At the ML-r2SCAN level, NiPt4Ag4 (P-1) shows an imaginary relative permittivity (2nk) at 633 nm of 19.5.

At the ML-r2SCAN level, rhombohedral Ge1 Rh4 Zn3 (R-3m) shows an imaginary relative permittivity (2nk) at 633 nm of 17.3.

According to ML-r2SCAN, orthorhombic Cu10 Hf1 Sc1 (Pmmm) has an imaginary relative permittivity (2nk) at 633 nm of 13.6.

At the ML-r2SCAN level, orthorhombic Au1 Mg2 Zn3 (Fmmm) shows an imaginary relative permittivity (2nk) at 633 nm of 22.0.

According to ML-r²SCAN+rVV10, monoclinic Hf3 P4 (Pm) has an imaginary relative permittivity (2nk) at 633 nm of 16.6.

At the ML-r²SCAN+rVV10 level, La4Sb3Te (I4/mmm) shows an imaginary relative permittivity (2nk) at 633 nm of 8.5.

At the ML-r2SCAN level, tetragonal Ga4 Pd8 Sr1 (I4/mmm) shows an imaginary relative permittivity (2nk) at 633 nm of 16.4.

At the ML-r2SCAN level, BaScPd2 (Amm2) shows an imaginary relative permittivity (2nk) at 633 nm of 13.6.

At the ML-r2SCAN level, tetragonal Cr2 Ga1 W1 (P4/mmm) shows an imaginary relative permittivity (2nk) at 633 nm of 26.1.

According to ML-r2SCAN, orthorhombic Ga2 In1 O27 Ra6 Sb6 Sr3 (Cmmm) has an imaginary relative permittivity (2nk) at 633 nm of 0.7.

At the ML-r2SCAN level, orthorhombic Ga2 Sc1 (Cmmm) shows an imaginary relative permittivity (2nk) at 633 nm of 27.7.

According to ML-r2SCAN, orthorhombic Cd1 La1 Pd1 (Pnma) has an imaginary relative permittivity (2nk) at 633 nm of 15.3.

At the ML-r2SCAN level, tetragonal Rh1 S2 Sc1 Ti2 (P4/mmm) shows an imaginary relative permittivity (2nk) at 633 nm of 17.4.

According to ML-r2SCAN, tetragonal B1 Ge4 Li6 Sn4 Ti6 (P4/mmm) has an imaginary relative permittivity (2nk) at 633 nm of 19.1.

At the ML-r2SCAN level, orthorhombic Fe2 Ge1 Ti2 (Immm) shows an imaginary relative permittivity (2nk) at 633 nm of 22.3.

At the ML-r2SCAN level, hexagonal Al1 Ru3 Y2 (P63/mmc) shows an imaginary relative permittivity (2nk) at 633 nm of 24.9.

According to ML-r2SCAN, tetragonal Cu12 Hf3 Nb1 (P4/mmm) has an imaginary relative permittivity (2nk) at 633 nm of 19.7.

According to ML-r2SCAN, V6FeB6Ir3 (Imm2) has an imaginary relative permittivity (2nk) at 633 nm of 29.2.

At the ML-r2SCAN level, monoclinic Ga3 In1 Pt2 Sc2 (Cm) shows an imaginary relative permittivity (2nk) at 633 nm of 20.5.

At the ML-r2SCAN level, monoclinic Au4 Sn2 Sr3 (C2/m) shows an imaginary relative permittivity (2nk) at 633 nm of 16.0.

According to ML-r2SCAN, orthorhombic La1 Sc1 Si1 (Pnma) has an imaginary relative permittivity (2nk) at 633 nm of 18.6.

At the ML-r2SCAN level, TmMg2Nb2In2Ag2 (C2/m) shows an imaginary relative permittivity (2nk) at 633 nm of 19.8.

According to ML-r2SCAN, hexagonal La3 Ni1 Sn2 Ti3 (P-62m) has an imaginary relative permittivity (2nk) at 633 nm of 19.6.

According to ML-r2SCAN, trigonal Al2 Co1 Ge2 Pt3 (P3m1) has an imaginary relative permittivity (2nk) at 633 nm of 16.9.

At the ML-r2SCAN level, tetragonal La1 O1 Rh1 Sn1 (P4/nmm) shows an imaginary relative permittivity (2nk) at 633 nm of 14.6.

According to ML-r2SCAN, trigonal Ca6 Cu8 Sr3 Zn18 (P3m1) has an imaginary relative permittivity (2nk) at 633 nm of 12.1.

According to ML-r2SCAN, Hf3Ni12Cd (P4/mmm) has an imaginary relative permittivity (2nk) at 633 nm of 38.0.

At the ML-r2SCAN level, orthorhombic Au12 Cu12 Zn7 (Cmme) shows an imaginary relative permittivity (2nk) at 633 nm of 6.8.

At the ML-r2SCAN level, rhombohedral Hf1 Ir1 Pd1 Rh1 Zr2 (R3m) shows an imaginary relative permittivity (2nk) at 633 nm of 17.4.

According to ML-r2SCAN, La4Zn5Cu2 (P2/m) has an imaginary relative permittivity (2nk) at 633 nm of 14.2.

According to ML-r2SCAN, tetragonal Ca3 Pd4 Sr1 (P4/mmm) has an imaginary relative permittivity (2nk) at 633 nm of 8.5.

According to ML-r2SCAN, monoclinic Al4 Ga1 La1 (C2/m) has an imaginary relative permittivity (2nk) at 633 nm of 31.8.